Estimated by a model fitted to DFT

We ran ML-estimated r2SCAN on Si atom at an interstitial site with charge +4 in rhombohedral YOF and found that its diffusion barrier is 2.24 eV. We ran surrogate HSE on vanadium diffusing interstitially in rutile GeO₂ (P4₂/mnm) (5+ charge state) and found that its migration barrier is 0.98 eV. When Re migration by the interstitial mechanism in Ge (Fd-3m) (diamond-cubic, charge +2) is calculated with estimated r2SCAN, the migration energy is 1.06 eV. We ran estimated r2SCAN on vacancy-mediated Lu_Si (V_Si partner) in NiSi (Pnma) (orthorhombic) and found that its migration energy is 2.03 eV. We ran ML-predicted r2SCAN on As_i [+3] in β-Si3N4 and found that its diffusion barrier is 0.3 eV. When interstitial S atoms in charge state -2 in wurtzite BeO is calculated with ML-r2SCAN, the energy barrier for diffusion (excluding formation) is 2.33 eV. When diffusing As interstitials carrying total charge +3 in tetragonal ZrO2 is calculated with surrogate r2SCAN, the long-range migration barrier is 1.9 eV. We ran estimated r2SCAN on Mo(i) in charge state +1 in LaAlO3 (rhombohedral) and found that its rate-limiting migration barrier is 1.89 eV. We ran surrogate r2SCAN meta-GGA on vacancy-mediated vanadium diffusion on the Si sublattice in SiC (F-43m) (3C, singly negative) and found that its migration barrier is 4.58 eV. We ran ML-HSE06 on diffusing W interstitials [+1] in AlAs (zinc-blende) and found that its kinetic barrier to long-range diffusion is 1.49 eV. We ran estimated r2SCAN on the 0 state of interstitial Mo atoms in Y3Al5O12 (Ia-3d) (garnet) and found that its migration energy is 0.97 eV. When the +2 state of Se in interstitial configuration in Al2O3 (corundum) is calculated with estimated r2SCAN, the energy barrier for diffusion (excluding formation) is 2.45 eV. We ran surrogate r2SCAN on the Sb_Ti-V_Ti pair carrying total charge -3 in TiO2 (rutile) and found that its hopping barrier for long-range diffusion is 2.22 eV. When W(C) diffusing via V(C) in rock-salt TiC is calculated with estimated r2SCAN, the diffusion barrier is 4.83 eV. We ran surrogate r2SCAN on the interstitial Ba atom with charge +2 in CaF2 (fluorite-type) and found that its migration enthalpy is 2.44 eV. When the +1 state of K on C moving with a neighbouring V_C in C (Fd-3m) (diamond-cubic) is calculated with ML-HSE06, the migration enthalpy is 8.43 eV. We ran ML-HSE06 on the interstitial S atom in charge state +2 in zinc-blende GaSb and found that its migration barrier is 1.11 eV. When interstitial H [-1] in LiTaO3 (rhombohedral) is calculated with ML-estimated r2SCAN, the diffusion barrier is 0.76 eV. When mobile interstitial Ar in the 0 charge state in ZnO (wurtzite) is calculated with ML-estimated r2SCAN, the migration barrier is 0.84 eV. When I migration by the interstitial mechanism in ZnS (F-43m) (zinc-blende, charge +3) is calculated with estimated r2SCAN, the hopping barrier for long-range diffusion is 1.19 eV. When the Pt interstitial with charge 0 in CdTe (F-43m) (zinc-blende) is calculated with estimated HSE06, the rate-limiting migration barrier is 0.61 eV. When Se_int with charge -2 in GaP (F-43m) (zinc-blende) is calculated with ML-r2SCAN, the migration energy is 1.1 eV. We ran ML-r2SCAN on substitutional Te on the O sublattice diffusing with a O vacancy in charge state +2 in hafnon, HfSiO4 and found that its diffusion barrier is 3.48 eV. We ran surrogate r2SCAN on vacancy-mediated Ni_Si (V_Si partner) in CoSi2 (Fm-3m) (fluorite-type) and found that its diffusion barrier is 1.74 eV. We ran ML-r2SCAN on the -2 state of interstitially diffusing C in zinc-blende GaAs and found that its rate-limiting migration barrier is 1.03 eV. We ran ML-estimated r2SCAN on Zn migration by the interstitial mechanism in ZrSiO4 (I41/amd) (zircon-type, charge 0) and found that its migration barrier is 0.33 eV. When Na(i) carrying total charge +1 in Y2O3 (bixbyite) is calculated with estimated HSE06, the energy barrier for diffusion (excluding formation) is 1.24 eV. We ran estimated r2SCAN on Ba migration by the vacancy mechanism in ZnSe (F-43m) (zinc-blende, on Zn's site, paired with a vacancy of Zn, charge -2) and found that its kinetic barrier to long-range diffusion is 1.87 eV. We ran surrogate r2SCAN on Zn_int in charge state +2 in Cu2O (Pn-3m) (cuprite) and found that its activation energy for migration is 0.37 eV. We ran estimated r2SCAN on interstitially diffusing Se with charge +2 in In0.5Ga0.5As, with In and Ga in alternate (001) planes (the real alloy is mostly random) and found that its kinetic barrier to long-range diffusion is 1.01 eV. We ran estimated HSE06 on P on the O site paired with a O vacancy in the +3 charge state in bixbyite In2O3 and found that its hopping barrier for long-range diffusion is 2.07 eV. When vacancy-mediated La diffusion in Ni (Fm-3m) (fcc, on Ni's site, paired with a vacancy of Ni) is calculated with ML-r2SCAN, the migration energy is 1.7 eV.